Estimates, from a fitted model

For each compound: ML-estimated melting point [K]; ML-estimated thermal conductivity [W/(m K)]; ML-estimated Debye temperature [K]; ML-estimated polycrystalline bulk modulus [GPa]
Cs2Sn(AsS3)2 is 793 0.77 180 18.7
Pr3CCl5 is 1263 1.09 240 48.6
Na3CoF6 is 988 2.30 400 46.9
Tm26Ru8Pt9 is 1625 5.5 210 104
AuI3 is 504 0.71 100 13.0
ScCoOs2 is 2067 21.2 320 243
WIN is 1416 11.8 190 59
DySe is 2468 20.8 220 84
Tl2Te5 is 659 0.53 130 20.2
Li2CdGeTe4 is 879 1.65 180 30.0
Cu12Si4S13 is 1227 1.20 310 82
Gd3Ga5 is 1634 10.6 280 71
Na5NCl2 is 914 2.18 330 27.2
Co2Se3 is 1162 2.59 320 91
H4Li2MgN4Ti is 912 2.75 550 45.0
Rh4Ni is 1811 85 450 247
B2Pt is 1660 40.7 400 274
Fm-3m Ca0.61Sr0.39F2 is 1572 4.24 440 75
GdIr4 is 2376 14.2 250 232
GeGa is 505 15.9 290 59
SmCoBi is 1466 1.78 220 82
TmTa2Fe2Si4 is 1958 4.89 430 179
Li3ScCl6 is 805 1.55 300 22.9
Ca2Pt17 is 1962 41.7 250 227